# Surrogate-model predictions for materials that may not exist

Task: estimate the ML-DFT (r2SCAN) result for Gd3AuO in Pnma.
Answer: enthalpy of formation -1.63 eV atom⁻¹

Q: What does ML-r²SCAN with hybrid band edges give for a-Hf0.7Ta0.3O2.15 in contact with GaAs (remark: a learned potential made the glass; this method failed a lab check)?
A: The band offset CBM(Hf0.7Ta0.3O2.15) − CBM(GaAs) is 1.72 eV.